{"formula": "InAs/GaAs0.3125Sb0.6875 on InAs(110)", "xc": "ML-HSE06 + spin-orbit coupling", "remark": "this method failed a lab check", "valence band discontinuity ΔE_v (positive if higher in the first layer) [eV]": -0.52}
{"formula": "Al0.9375Ga0.0625Sb/In0.875Al0.125As0.625Sb0.375 on InP(110)", "xc": "ML-HSE06 + spin-orbit coupling", "remark": "this method failed a lab check", "valence band discontinuity ΔE_v (positive if higher in the first layer) [eV]": -0.06}
{"formula": "GaP0.125As0.875/Ga0.625In0.375P heterojunction (substrate: GaAs(001))", "xc": "ML-HSE06 + spin-orbit coupling", "remark": "this method failed a lab check", "valence band discontinuity ΔE_v (positive if higher in the first layer) [eV]": 0.39}
{"formula": "In0.3125Ga0.6875As0.4375P0.125Sb0.4375/In0.6875Ga0.3125As0.5625Sb0.4375 heterojunction (substrate: InAs(001))", "xc": "ML-HSE06 + spin-orbit coupling", "remark": "this method failed a lab check", "valence band discontinuity ΔE_v (positive if higher in the first layer) [eV]": 0.01}
{"formula": "Ge0.90625Si0.09375/Ge0.9375Si0.0625 heterojunction (substrate: Ge(110))", "xc": "ML-HSE06 + spin-orbit coupling", "remark": "this method failed a lab check", "valence band discontinuity ΔE_v (positive if higher in the first layer) [eV]": -0.02}
{"formula": "Cd0.625Zn0.375Se/MgSe0.4375S0.5625 heterojunction (substrate: GaAs(001))", "xc": "ML-HSE06 + spin-orbit coupling", "remark": "this method failed a lab check", "valence band discontinuity ΔE_v (positive if higher in the first layer) [eV]": 1.20}
{"formula": "In0.0625Ga0.9375P0.5625Sb0.4375/In0.25Al0.125Ga0.625As heterojunction (substrate: GaAs(001))", "xc": "ML-HSE06 + spin-orbit coupling", "remark": "this method failed a lab check", "valence band discontinuity ΔE_v (positive if higher in the first layer) [eV]": 0.33}
{"formula": "AlSb0.4375As0.5625/Al0.75In0.25As heterojunction (substrate: AlP0.375Sb0.625(110))", "xc": "ML-HSE06 + spin-orbit coupling", "remark": "this method failed a lab check", "valence band discontinuity ΔE_v (positive if higher in the first layer) [eV]": 0.25}
{"formula": "Mg0.9375Zn0.0625S/Al0.8125Ga0.1875As0.375P0.625 heterojunction (substrate: GaAs(001))", "xc": "ML-HSE06 + spin-orbit coupling", "remark": "this method failed a lab check", "valence band discontinuity ΔE_v (positive if higher in the first layer) [eV]": -1.96}
{"formula": "Al0.875In0.125P/AlAs0.125P0.6875Sb0.1875 heterojunction (substrate: GaAs(110))", "xc": "ML-HSE06 + spin-orbit coupling", "remark": "this method failed a lab check", "valence band discontinuity ΔE_v (positive if higher in the first layer) [eV]": -0.45}
{"formula": "CdSe/CdS0.6875Se0.125Te0.1875 heterojunction (substrate: AlSb(001))", "xc": "ML-HSE06 + spin-orbit coupling", "remark": "this method failed a lab check", "valence band discontinuity ΔE_v (positive if higher in the first layer) [eV]": -0.08}
{"formula": "GaSb0.3125As0.6875/AlAs heterojunction (substrate: In0.8125Ga0.1875As(001))", "xc": "ML-HSE06 + spin-orbit coupling", "remark": "this method failed a lab check", "valence band discontinuity ΔE_v (positive if higher in the first layer) [eV]": 0.71}
{"formula": "In0.375Al0.625As0.625P0.375/Ga0.9375Al0.0625As heterojunction (substrate: In0.1875Ga0.8125As(001))", "xc": "ML-HSE06 + spin-orbit coupling", "remark": "this method failed a lab check", "valence band discontinuity ΔE_v (positive if higher in the first layer) [eV]": -0.48}
{"formula": "Si0.09375Ge0.90625/Zn0.8125Mg0.1875Te on GaSb(001)", "xc": "ML-HSE06 + spin-orbit coupling", "remark": "this method failed a lab check", "valence band discontinuity ΔE_v (positive if higher in the first layer) [eV]": 0.94}
{"formula": "In0.875Ga0.125As0.375P0.625/GaSb0.3125As0.6875 heterojunction (substrate: InP(001))", "xc": "ML-HSE06 + spin-orbit coupling", "remark": "this method failed a lab check", "valence band discontinuity ΔE_v (positive if higher in the first layer) [eV]": -0.56}
{"formula": "In0.6875Al0.3125P/Hg0.5Zn0.5Se on In0.25Ga0.75As(001)", "xc": "ML-HSE06 + spin-orbit coupling", "remark": "this method failed a lab check", "valence band discontinuity ΔE_v (positive if higher in the first layer) [eV]": -0.17}
{"formula": "Hg0.125Zn0.6875Cd0.1875S/Ge0.40625Si0.59375 heterojunction (substrate: Si0.75Ge0.25(001))", "xc": "ML-HSE06 + spin-orbit coupling", "remark": "this method failed a lab check", "valence band discontinuity ΔE_v (positive if higher in the first layer) [eV]": -1.37}
{"formula": "GaN/Zn0.75Mg0.25O heterojunction (substrate: GaN(10−10))", "xc": "ML-HSE06 + spin-orbit coupling", "remark": "this method failed a lab check", "valence band discontinuity ΔE_v (positive if higher in the first layer) [eV]": 0.17}
{"formula": "In0.25Ga0.75Sb/In0.5625Ga0.4375Sb on InAs(001)", "xc": "ML-HSE06 + spin-orbit coupling", "remark": "this method failed a lab check", "valence band discontinuity ΔE_v (positive if higher in the first layer) [eV]": -0.09}
{"formula": "GaN/In0.875Al0.125N heterojunction (substrate: GaN(0001))", "xc": "ML-HSE06 + spin-orbit coupling", "remark": "this method failed a lab check", "valence band discontinuity ΔE_v (positive if higher in the first layer) [eV]": -0.67}
{"formula": "Ge0.09375Si0.90625/Si0.65625Ge0.28125Sn0.0625 heterojunction (substrate: InP(001))", "xc": "ML-HSE06 + spin-orbit coupling", "remark": "this method failed a lab check", "valence band discontinuity ΔE_v (positive if higher in the first layer) [eV]": -0.12}
{"formula": "Ge0.15625Si0.84375/GaAs heterojunction (substrate: ZnS0.125Se0.875(001))", "xc": "ML-HSE06 + spin-orbit coupling", "remark": "this method failed a lab check", "valence band discontinuity ΔE_v (positive if higher in the first layer) [eV]": -0.03}
{"formula": "CdSe0.5625S0.4375/Al0.5In0.5Sb heterojunction (substrate: AlAs0.375Sb0.625(001))", "xc": "ML-HSE06 + spin-orbit coupling", "remark": "this method failed a lab check", "valence band discontinuity ΔE_v (positive if higher in the first layer) [eV]": -1.72}
{"formula": "AlP0.3125As0.6875/GaSb0.5As0.5 heterojunction (substrate: GaAs(001))", "xc": "ML-HSE06 + spin-orbit coupling", "remark": "this method failed a lab check", "valence band discontinuity ΔE_v (positive if higher in the first layer) [eV]": -1.36}
{"formula": "Ga0.5625Al0.4375As/Al0.3125Ga0.6875As0.25P0.75 heterojunction (substrate: Si0.1875Ge0.8125(001))", "xc": "ML-HSE06 + spin-orbit coupling", "remark": "this method failed a lab check", "valence band discontinuity ΔE_v (positive if higher in the first layer) [eV]": 0.16}
{"formula": "MgSe0.6875S0.3125/Ga0.5In0.5As heterojunction (substrate: InP(001))", "xc": "ML-HSE06 + spin-orbit coupling", "remark": "this method failed a lab check", "valence band discontinuity ΔE_v (positive if higher in the first layer) [eV]": -1.90}
{"formula": "Ge0.96875Si0.03125/Zn0.9375Mg0.0625S0.1875Se0.8125 heterojunction (substrate: Ge(001))", "xc": "ML-HSE06 + spin-orbit coupling", "remark": "this method failed a lab check", "valence band discontinuity ΔE_v (positive if higher in the first layer) [eV]": 1.58}
{"formula": "In0.5Ga0.5As0.5P0.5/In0.4375Ga0.5625As0.3125P0.6875 heterojunction (substrate: Hg0.3125Mg0.6875S(001))", "xc": "ML-HSE06 + spin-orbit coupling", "remark": "this method failed a lab check", "valence band discontinuity ΔE_v (positive if higher in the first layer) [eV]": 0.11}
{"formula": "Ge0.75Si0.25/In0.6875Ga0.3125As0.125P0.875 heterojunction (substrate: GaP0.6875Sb0.3125(001))", "xc": "ML-HSE06 + spin-orbit coupling", "remark": "this method failed a lab check", "valence band discontinuity ΔE_v (positive if higher in the first layer) [eV]": 0.62}
{"formula": "In0.9375Al0.0625Sb/In0.875Al0.125Sb on GaAs(001)", "xc": "ML-HSE06 + spin-orbit coupling", "remark": "this method failed a lab check", "valence band discontinuity ΔE_v (positive if higher in the first layer) [eV]": 0.07}
{"formula": "CdTe0.6875Se0.3125/GaSb0.8125As0.1875 heterojunction (substrate: CdTe(001))", "xc": "ML-HSE06 + spin-orbit coupling", "remark": "this method failed a lab check", "valence band discontinuity ΔE_v (positive if higher in the first layer) [eV]": -0.90}
{"formula": "Ge0.5625Si0.4375/Ge0.0625Si0.9375 heterojunction (substrate: Si0.53125Ge0.46875(001))", "xc": "ML-HSE06 + spin-orbit coupling", "remark": "this method failed a lab check", "valence band discontinuity ΔE_v (positive if higher in the first layer) [eV]": 0.31}